crystal, method, remark, valence band offset ΔEv (positive if lower in the substrate) [eV]
BeO(101̄0) with a ZnGa₂Se₄(100) overlayer, ML-r2SCAN+rVV10 with HSE06 band edges, -, 1.29
Ba₂Bi₂O₅(100) with a CaI₂(0001) overlayer, ML-r2SCAN+rVV10 with HSE06 band edges, -, -1.28
"CuGaSe₂(101) with a CaS(100) overlayer, coincidence cell 2", ML-r2SCAN+rVV10 with HSE06 band edges, -, -0.87
"F-43m GaP(100) on F-43m ScNiSb(100), fit 2", ML-r2SCAN+rVV10 with HSE06 band edges, -, -0.79
R-3m KYS2(0001) on F-43m YPtSb(110), ML-r2SCAN+rVV10 with HSE06 band edges, -, -1.30
"AlInAs₂(112) [zincblende (110)] with a BiOCl(001) overlayer, coincidence cell 4", ML-r2SCAN+rVV10 with HSE06 band edges, -, -3.12
P63mc CdS(11-20) on Fddd Sc2S3(001), ML-r2SCAN+rVV10 with HSE06 band edges, -, -0.34
"Fm-3m CaF2(111) on F-43m BeS(111)A, fit 3", ML-r2SCAN+rVV10 with HSE06 band edges, -, -4.72
CsBr(110) with a CuAlTe₂(110) overlayer, ML-r2SCAN+rVV10 with HSE06 band edges, -, 2.46
"Na₂HgO₂(001) with a NaI(100) overlayer, coincidence cell 3", ML-r2SCAN+rVV10 with HSE06 band edges, -, -0.57
InP(100) with a VFeSb(110) overlayer, ML-r2SCAN+rVV10 with HSE06 band edges, -, 0.36
Fm-3m LiI(110) on F-43m InP(110), ML-r2SCAN+rVV10 with HSE06 band edges, -, -1.12
CaMg₂Sb₂(0001) with a MgGeAs₂(001) overlayer, ML-r2SCAN+rVV10 with HSE06 band edges, -, -0.29
t-HfO₂(001) with a Sr₂ZnN₂(001) overlayer, ML-r2SCAN+rVV10 with HSE06 band edges, -, 4.96
AgCuS(010) with a BaTe(100) overlayer, ML-r2SCAN+rVV10 with HSE06 band edges, -, 0.13
P63/mmc InGaO3(11-20) on Pnnm FeSe2(001), ML-r2SCAN+rVV10 with HSE06 band edges, -, -2.20
"Si(111) with a RbAlF₄(100) overlayer, coincidence cell 3", ML-r2SCAN+rVV10 with HSE06 band edges, -, -6.14
monoclinic BiVO₄(010) with a Cd₂GeAs₄(001) overlayer, ML-r2SCAN+rVV10 with HSE06 band edges, -, 2.50
SrAgP(0001) with a Xe(110) overlayer, ML-r2SCAN+rVV10 with HSE06 band edges, -, -6.03
GeS₂(001) with a rhombohedral Al₂O₃(011̄2) overlayer, ML-r2SCAN+rVV10 with HSE06 band edges, -, -0.69
"La₂Pd₂O₅(100) with a NaCl(100) overlayer, coincidence cell 2", ML-r2SCAN+rVV10 with HSE06 band edges, -, -1.98
Sr₄As₂O(001) with a SiO₂(100) [P4₁2₁2] overlayer, ML-r2SCAN+rVV10 with HSE06 band edges, -, -4.52
"NaTmS₂(101̄4) with a La₄Ti₃O₁₂(0001) overlayer, coincidence cell 2", ML-r2SCAN+rVV10 with HSE06 band edges, 4f levels left out, -2.08
YF₃(010) with a HfS₂(0001) overlayer, ML-r2SCAN+rVV10 with HSE06 band edges, -, 4.01
LiRhO₂(101̄4) with an In₄Te₃(010) overlayer, ML-r2SCAN+rVV10 with HSE06 band edges, -, 1.14
t-ZrO₂(001) with a Bi₂Al₄O₉(010) overlayer, ML-r2SCAN+rVV10 with HSE06 band edges, -, 0.95
Fm-3m CsF(110) on Pnnm InS(101), ML-r2SCAN+rVV10 with HSE06 band edges, -, -3.51
NdPdBi(110) with an InN(112̄0) overlayer, ML-r2SCAN+rVV10 with HSE06 band edges, 4f levels left out, -1.54
Fddd Ag2SO4(011) on P213 ZrOS(110), ML-r2SCAN+rVV10 with HSE06 band edges, -, -0.80
"InP(110) with a CaAgP(101̄0) overlayer, coincidence cell 2", ML-r2SCAN+rVV10 with HSE06 band edges, -, 1.27
TiO₂(110) [P4₂/mnm] with a Cu₂O(110) overlayer, ML-r2SCAN+rVV10 with HSE06 band edges, -, 2.27
"Pnma SrHfO3(001) on P-4m2 AlGaAs2(100) [zincblende (110)], fit 2", ML-r2SCAN+rVV10 with HSE06 band edges, -, -3.69